At the ML-r²SCAN level, Zr2Ni9Ge in P6/mmm shows a plasma frequency of 2.38 eV.
According to ML-r²SCAN, amorphous Si77Mg16Sc7 oxynitride with 19% N (remark: a learned potential made the glass) has a formation energy of -2.55 eV/atom.
According to ML-r2SCAN+rVV10, amorphous Ge18Sb7As59Te16 (remark: a learned potential made the glass) has a density of 5.17 g/cm³.
At the ML model of the study of a defect (r2SCAN, against HSE06's band edges, with one trapped carrier's self-interaction removed) level, Cu in an interstitial position (Cu_i) in Al2O5Si in P-1 (remark: further charges may be stable) shows a defect's formation energy in mid-gap, under the growth that favours it of 4.21 eV.
According to ML-r²SCAN, a (210)-oriented BiCaKMoO6 surface in F-43m has a surface energy of 0.37 J/m2.
According to ML-r²SCAN, amorphous HfO2 covered by Re3Pd (remark: a learned potential made the glass) has a unrelaxed work of separation of 1.79 J/m².
According to ML-r²SCAN, Ag2P2Si in I-42d (remark: without LO-TO splitting) has a highest zone-center phonon frequency of 484 cm-1.
According to ML-DD-RSH-CAM, a Fe substitutional on Sc (Fe_Sc) in scandium carbide Sc4C3 in I-43d (remark: further charges may be stable) has a transition level above valence band (0/-1) of 0.20 eV.